# Machine-learning estimates for materials that may not exist (not calculations)

Ga₄InLa₈Ni₁₆ (#194) was studied in ML-DFT (r2SCAN), where its ω_p equals 1.91 eV.